Machine-learning estimates, not calculations

| Formula | Method | Remark | Interfacial work of separation [J/m²] |
|---|---|---|---|
| tetragonal Mg2NF(001) with an orthorhombic Cu3Al(001) overlayer | ML-r2SCAN+rVV10 | this method failed a lab check: work of separation | 1.3 |
| hexagonal GaN(11-20) with a cubic ErMg(110) overlayer | ML-r2SCAN+rVV10 | this method failed a lab check: work of separation | 2.8 |
| orthorhombic BaSi2O5(100) with an orthorhombic Ga(100) overlayer | ML-r2SCAN+rVV10 | this method failed a lab check: work of separation | 0.5 |
| trigonal CaMg2Sb2(10-11) with a hexagonal Tc(10-10) overlayer | ML-r2SCAN+rVV10 | this method failed a lab check: work of separation | 1.7 |
| rhombohedral Ni3Se2(10-11) with a tetragonal Ti4O5(001) overlayer | ML-r2SCAN+rVV10 | - | 1.6 |
| Sr(111)/MoB(110) interface | ML-r2SCAN+rVV10 | this method has passed no lab check, and failed one on pairs that react | 2.1 |
| cubic MgS(100) with a rhombohedral Ti2O3(01-12) overlayer | ML-r2SCAN+rVV10 | this method failed a lab check: work of separation | 1.8 |
| orthorhombic RuB2(100) with a cubic DyH2(111) overlayer | ML-r2SCAN+rVV10 | - | 2.6 |
| hexagonal LaGa2(10-11) with a tetragonal In(101) overlayer | ML-r2SCAN+rVV10 | - | 1.6 |
| cubic Li3NbO4(110) with a cubic Pt(111) overlayer | ML-r2SCAN+rVV10 | this method failed a lab check: work of separation | 1 |
| cubic Co2FeSi(110) with a cubic RhSi(110) overlayer | ML-r2SCAN+rVV10 | - | 3.7 |
| tetragonal BaTiO3(110) with a hexagonal Hf3Al3C5(0001) overlayer | ML-r2SCAN+rVV10 | this method failed a lab check: work of separation | 2.2 |
| Ca(001)/LaGaO3(120) interface | ML-r2SCAN+rVV10 | this method failed a lab check: a work of adhesion's change between two substrates | 1.8 |
| K(110)/BaO(001) interface | ML-r2SCAN+rVV10 | this method failed a lab check: a work of adhesion's change between two substrates | 0.2 |
| hexagonal PdTe(0001) with a hexagonal Os(10-10) overlayer | ML-r2SCAN+rVV10 | - | 3.3 |
| P42/mnm MgSb2O6(100) on I4/mmm Ca4P2O(001) | ML-r2SCAN+rVV10 | - | 1.4 |
| orthorhombic BaSiO3(001) with an orthorhombic PtGe(011) overlayer | ML-r2SCAN+rVV10 | this method failed a lab check: work of separation | 1 |
| cubic GaAs(110) with a hexagonal Mg(0001) overlayer | ML-r2SCAN+rVV10 | this method failed a lab check: work of separation | 1.1 |
| hexagonal Hf5Ge3(10-10) with a hexagonal LiPd(0001) overlayer | ML-r2SCAN+rVV10 | - | 4 |
| hexagonal PtSb(10-11) with an orthorhombic NiSi(001) overlayer | ML-r2SCAN+rVV10 | - | 2.6 |
| hexagonal NiSb(0001) with a cubic TmTl(111) overlayer | ML-r2SCAN+rVV10 | - | 2.9 |
| cubic Li2AgSb(110) with a tetragonal BiOCl(001) overlayer | ML-r2SCAN+rVV10 | - | 0.5 |
| cubic Cu3Au(100) with an orthorhombic VB(010) overlayer | ML-r2SCAN+rVV10 | - | 4.2 |
| cubic Cu3VS4(110) with a cubic SrTiO3(110) overlayer | ML-r2SCAN+rVV10 | - | 0.9 |
| Fd-3m ZrMo2(110) on F-43m SiC(110) | ML-r2SCAN+rVV10 | this method failed a lab check: work of separation | 4.4 |
| tetragonal Rb2HgO2(001) with a tetragonal WSi2(001) overlayer | ML-r2SCAN+rVV10 | this method failed a lab check: work of separation | 0.4 |
| trigonal Co2AlSi2(01-11) with a tetragonal TaRu(101) overlayer | ML-r2SCAN+rVV10 | - | 3.8 |
| orthorhombic YScO3(100) with a tetragonal K2HgO2(001) overlayer | ML-r2SCAN+rVV10 | - | 0.4 |
| Fm-3m Co2MnSi(111) on Fm-3m Fe3Al(111) | ML-r2SCAN+rVV10 | - | 6.2 |
| tetragonal RuIn3(101) with a monoclinic TaSe3(001) overlayer | ML-r2SCAN+rVV10 | this method failed a lab check: work of separation | 1.1 |
| cubic YbHg(110) with a hexagonal BaAg5(11-21) overlayer | ML-r2SCAN+rVV10 | - | 1.7 |
| Re(0001)/Si-ended V3Si(111) interface | ML-r2SCAN+rVV10 | this method has passed no lab check, and failed one on pairs that react | 4.9 |